Machine-learning estimates, not calculations

| compound | space group | system | functional | remark | result |
|---|---|---|---|---|---|
| HfO2 | Pca21 | B on Hf's site next to Fe on Hf's site | estimated DFT-HSE06 | - | pairing energy for B_Hf⁻ + Fe_Hf²⁻ ⇌ (B_Hf–Fe_Hf)³⁻ (positive means attraction) 0.06 eV |
| cubic Sc2O3 | Ia-3 | Ga on Sc's site next to interstitial Cr | ML-predicted DFT-HSE06 | - | pairing energy for Ga_Sc⁰ + Cr_i³⁺ ⇌ (Ga_Sc–Cr_i)³⁺ (positive means attraction) 0.64 eV |
| rutile TiO2 | P42/mnm | Ga on Ti's site next to P on O's site | ML-predicted DFT-HSE06 | shallow levels aren't counted | E(4+/2−) - E_VBM 2.19 eV |
| zinc-blende GaSb | - | selenium interstitial migration, charge state +2 | ML-predicted DFT-r2SCAN | - | migration barrier 1.02 eV |
| α-Al2O3 | - | carbon–tantalum defect pair (C_Al–Ta_Al) | surrogate DFT-HSE06 | - | pairing energy for C_Al⁰ + Ta_Al⁺ ⇌ (C_Al–Ta_Al)⁺ (positive means attraction) 2.35 eV |
| c-BN | - | fluorine–magnesium defect pair (F_N–Mg_B) | estimated DFT-HSE06 | shallow levels aren't counted | E(0/−) - E_VBM 4.52 eV |
| diamond-cubic Si | - | diffusion of the Pd_Si-V_Si complex, charge state +2 | estimated DFT-HSE06 | - | migration barrier 1.54 eV |
| InGaZnO4 | P2/m | Ag on Ga's site next to Sn on Zn's site, an ordered alloy | ML-estimated DFT-HSE06 | shallow levels aren't counted | E(2+/+) - E_VBM 0.27 eV |
| monoclinic O2Zr | - | carbon–phosphorus defect pair (C_Zr–P_O) | surrogate DFT-HSE06 | - | pairing energy for C_Zr⁰ + P_O⁷⁺ ⇌ (C_Zr–P_O)⁷⁺ (positive means attraction) 3.39 eV |
| beta-Ga2O3 | #12 | niobium–iron defect pair (Nb_Ga–Fe_i) | surrogate DFT-HSE06 | shallow levels aren't counted | E(4+/3+) - E_VBM 1.6 eV |
| wurtzite GaN | - | bromine–nickel defect pair (Br_N–Ni_i) | ML-DFT-HSE06 | shallow levels aren't counted | E(4+/3+) - E_VBM 0.15 eV |
| alpha-quartz SiO2 | P3221 | Cu on Si's site next to Hf on Si's site | ML-DFT-HSE06 | shallow levels aren't counted | E(0/−) - E_VBM 1.59 eV |
| 2H-S2W | #194 | beryllium–carbon defect pair (Be_W–C_S) | ML-predicted DFT-HSE06 | - | pairing energy for Be_W⁰ + C_S⁰ ⇌ (Be_W–C_S)⁰ (positive means attraction) 0.98 eV |
| rhombohedral AlLaO3 | - | carbon–strontium defect pair (C_Al–Sr_La) | ML-DFT-HSE06 | - | pairing energy for C_Al⁻ + Sr_La⁻ ⇌ (C_Al–Sr_La)²⁻ (positive means attraction) 0.01 eV |
| bixbyite In2O3 | - | diffusion of the Ga_In-V_In complex, charge state -3 | surrogate DFT-r2SCAN | - | migration barrier 2.2 eV |
| CdTe | F-43m | Br migration by the vacancy mechanism, zinc-blende, on Te's site, paired with a vacancy of Te, charge -1 | ML-predicted DFT-HSE06 | - | migration barrier 1.81 eV |
| alpha-CaF2 | - | phosphorus–sodium defect pair (P_F–Na_i) | ML-DFT-HSE06 | - | pairing energy for neutral defects (positive means attraction) 5.05 eV |
| zinc-blende AsGa | #216 | sulfur–tantalum defect pair (S_As–Ta_Ga) | ML-estimated DFT-HSE06 | - | pairing energy for S_As⁺ + Ta_Ga⁰ + e⁻ ⇌ (S_As–Ta_Ga)⁰ (positive means attraction) 0.38 eV |
| diamond (C) | - | potassium–lithium defect pair (K_i–Li_i) | surrogate DFT-HSE06 | - | pairing energy for K_i⁺ + Li_i⁰ ⇌ (K_i–Li_i)⁺ (positive means attraction) 1.03 eV |
| hexagonal GeO2 | - | aluminum–beryllium defect pair (Al_Ge–Be_i) | ML-predicted DFT-HSE06 | - | pairing energy for neutral defects (positive means attraction) 4.28 eV |
| 3C-CSi | #216 | chlorine incorporated on the carbon sublattice neighboring a vanadium interstitial | ML-estimated DFT-HSE06 | - | pairing energy for p-type limit, E_F = E_v (positive means attraction) -2.84 eV |
| CuAu-I ordered InGaAs2 | P-4m2 | Mo on In's site next to Zr on In's site, an ordered alloy | estimated DFT-HSE06 | shallow levels aren't counted | E_CBM - E(2+/+) 0.32 eV |
| zinc-blende AsB | - | germanium interstitial migration, charge state -2 | ML-DFT-r2SCAN | - | migration barrier 1.65 eV |
| fluorite-type CoSi2 | - | diffusion of the Zn_Si-V_Si complex | ML-estimated DFT-r2SCAN | - | migration barrier 1.81 eV |
| NiSi2 | Fm-3m | F migration by the interstitial mechanism, fluorite-type | ML-estimated DFT-r2SCAN | - | migration barrier 0.73 eV |
| HfO4Zr | #7 | indium–tantalum defect pair (In_Zr–Ta_Zr), ordered alloy | surrogate DFT-HSE06 | shallow levels aren't counted | E(0/−) - E_VBM 4.89 eV |
| Ge-I | - | phosphorus–cobalt defect pair (P_Ge–Co_i) | ML-DFT-HSE06 | - | pairing energy for P_Ge⁺ + Co_i⁺ + 2 e⁻ ⇌ (P_Ge–Co_i)⁰ (positive means attraction) -0.11 eV |
| BeO | P63mc | S migration by the interstitial mechanism, wurtzite, charge +2 | surrogate DFT-r2SCAN | - | migration barrier 1.78 eV |
| wurtzite OZn | - | sodium incorporated on the zinc sublattice neighboring a vanadium interstitial | ML-estimated DFT-HSE06 | - | pairing energy for Na_Zn⁻ + vanadium_i⁺ ⇌ (Na_Zn–vanadium_i)⁰ (positive means attraction) 0.87 eV |
| LiTaO3 | R3c | W migration by the interstitial mechanism, rhombohedral, charge +2 | estimated DFT-r2SCAN | - | migration barrier 2.29 eV |
| beta-N4Si3 | #176 | silicon–potassium defect pair (Si_N–K_i) | surrogate DFT-HSE06 | shallow levels aren't counted | E_CBM - E(2+/0) 3.29 eV |
| zinc-blende SeZn | - | tantalum interstitial migration, charge state 0 | ML-DFT-HSE06 | - | migration barrier 1.34 eV |